Values estimated by a neural network for real and hypothetical materials (not first-principles results):

When Al$_{3}$Cu$_{2}$Ni in Cmmm is calculated with ML-DFT-r2SCAN, the bulk modulus K is 149 GPa.
When Sn$_{2}$PtBa in Pnma is calculated with ML-DFT-r2SCAN, the estimated energy band gap is 0.00 eV.
When amorphous Si34Al34La32 oxide is calculated with an ML model of a learned potential, the mass density ρ$_{m}$ is 3.96 g/cm3.
We ran ML-r2SCAN with HSE06 band edges on interstitial H in TlAcTeS in P2$_{1}$/c (in the growth that favours it most) (remark: further charges may be stable) and found that its formation energy with the Fermi level at midgap is 1.39 eV.
When the (101) surface plane of Cs$_{3}$As$_{2}$ in C2/c is calculated with ML-r2SCAN+rVV10, the surface formation energy is 0.26 J m⁻².
We ran ML-r2SCAN+rVV10 on VBe$_{2}$OF$_{7}$ in C2/m and found that its hole eff. mass is 15.4 m_e.
We ran ML-r2SCAN+rVV10 with HSE06 band edges on the calcium cyanamide (01-12)/zinc orthostannate (100) [spinel (110)] heterojunction and found that its valence band step from Zn$_{2}$SnO$_{4}$ to CaCN$_{2}$ is 1.08 eV.
When the (210) surface of Cs3Te6Au9Se2 in P4/mbm is calculated with ML-DFT-r2SCAN, the ionization potential is 4.57 eV.